Neither calculated nor measured, every value below is a machine-learned model's estimate of what the named method would find. Some random noise has been added.

As for the In-on-Ge substitution at the buried interface of ZrSi2-covered Ge(001) (remark: an idealized interface), the segregation energy (best interface site versus semiconductor bulk, negative values favour pile-up) with ML-r2SCAN comes out at -1.11 eV.
In this work, the segregation energy (final minus initial energy as the dopant leaves the semiconductor interior for the best interface site) for interstitial Ag at the amorphous Hf0.6Mg0.4O1.6/Si(001) interface (remark: an idealized interface; a learned potential made the glass) at the ML-r2SCAN level is -1.3 eV.
Q: What is the ML-r2SCAN interface segregation energy (referenced to the dopant inside the semiconductor, negative if the best interface site attracts it) for C on the Si sublattice sitting between the amorphous Sc0.9Al0.1O1.5 film and the Si(001) surface (remark: an idealized interface; a learned potential made the glass)? A: -1.43 eV.
The ML-r2SCAN value of the solute segregation energy (energy with the dopant at its preferred interface site less that with it in the semiconductor) for one Mn atom in an interstitial position at the interface that Ge(001) forms with amorphous TiZrO4 (remark: an idealized interface; a learned potential made the glass) is about -1.2 eV.
Entry for one In atom in place of a host Si atom at the interface that Si(001) forms with amorphous Hf2La2O7 (remark: an idealized interface; a learned potential made the glass): ML-r2SCAN dopant segregation energy = -0.06 eV.
Based on ML-r2SCAN, the interface segregation energy for substitutional Sb sitting between the Zr2Ag film and the Ge(001) surface (remark: an idealized interface) is estimated at -0.9 eV.
Within the ML-r2SCAN approximation, the interfacial segregation energy (energy at the preferred interface site, taking the semiconductor interior as zero) for the Nb_i defect placed at the ErSi-on-Ge(001) interface (remark: an idealized interface) takes the value -1.68 eV.
Question: For the CaSi/Si(110) heterointerface hosting Li at an interstitial site (remark: an idealized interface), what is the segregation energy (minimum dopant energy over interface sites minus its energy within the semiconductor) in ML-r2SCAN? Answer: -0.3 eV.
The ML-r2SCAN number for the segregation energy of a single In atom replacing Ge in the interfacial region of AuGa (relaxed from COD 9008926)/Ge(110) (remark: an idealized interface) is -0.44 eV.
